Machine-learning estimates for materials that may not exist (not first-principles results)

Formula  Space group  Theory  ħω_p (intraband, unscreened) [eV]
trigonal Lu2BiO3  P-3m1  ML-r2SCAN meta-GGA  4.18
orthorhombic ScNiB2  Cmcm  ML-r2SCAN meta-GGA  4.05
orthorhombic Y3PtSe2  Immm  ML-r2SCAN+rVV10  2.99
LaMg2AuLi  P4/mmm  ML-r2SCAN meta-GGA  4.21
tetragonal Al4HfIn5  P4/mmm  ML-r2SCAN meta-GGA  6.31
SrMnAlSi2  I-4m2  ML-r2SCAN meta-GGA  3.02
cubic Fr2LiCaF6  Fm-3m  ML-r2SCAN meta-GGA  0.93
Ca2Cu2Zn3  C2/m  ML-r2SCAN meta-GGA  5.24